A fitted model's guesses (not first-principles results).

According to ML-DFT (r2SCAN), Bi12SiO20 [I23] has an ε(0) of 46.7.
According to ML-DFT (r2SCAN), BN3Zn3 [R-3] has an ε(0) of 13.0.
At the ML-HSEsol level, Ag2Lu2MgSe5 [P3m1] shows an ε(0) of 12.6.
According to ML-hybrid DFT (HSE06), Na2CuTaSe2S2 [Cmm2] has an ε(0) of 5.44.
At the ML-r2SCAN and r2SCAN+rVV10 level, PdSe3Si [C2/m] shows an ε(0) of 9.1.
According to ML-r2SCAN and r2SCAN+rVV10, La3O12Tm [Cmce] has an ε(0) of 14.7.
At the ML-r2SCANh level, CdZn4Ge5As10 [C2] shows an ε(0) of 14.3.
According to ML-hybrid DFT (HSE06), DyRuO3Cl [Cc] has an ε(0) of 15.3.
At the ML-r2SCAN and PBEsol+U level, Ca3Fe2Na2O5S2 [R3] shows an ε(0) of 14.2.
At the ML-DFT (r2SCAN) level, Dy2O2(TiN2) [P4212] shows an ε(0) of 33.8.
According to ML-r2SCAN and r2SCAN+rVV10, GaSi2O4(AsO4) [P32] has an ε(0) of 5.23.
According to ML-hybrid DFT (HSE06), Ge7H18C7O8 [P2_1] has an ε(0) of 4.35.
According to ML-r2SCAN and HSE06, GdNb7O19 [P-6c2] has an ε(0) of 52.3.
According to ML-DFT (r2SCAN), N5TaY2Zn2 [Cm] has an ε(0) of 23.4.
According to ML-r2SCANh, Y2Be2O5 [C2/c] has an ε(0) of 19.4.
At the ML-DFT (r2SCAN) level, As2BaLaSe6 [P2_12_12_1] shows an ε(0) of 16.7.